Output of a DFT surrogate for known or invented materials (not calculations):

NpBr4F in I4/m was studied in ML-r²SCAN+rVV10, where its basal-plane hole effective mass equals 6.7 m_0.
HgCuF7 in P21, #4 was studied in ML-r2SCAN, where its ratio of bulk to shear moduli (K/G) equals 1.95.
TiMn2ReF12 in Pnma was studied in ML-r²SCAN+U and HSE06, where its band center of the strongest IR absorption equals 542 cm^-1.
Cl_O in weberite-type calcium pyroantimonate was studied in ML-HSE06 (remark: further charges may be stable), where its acceptor level (0/-) below E_c equals 0.26 eV.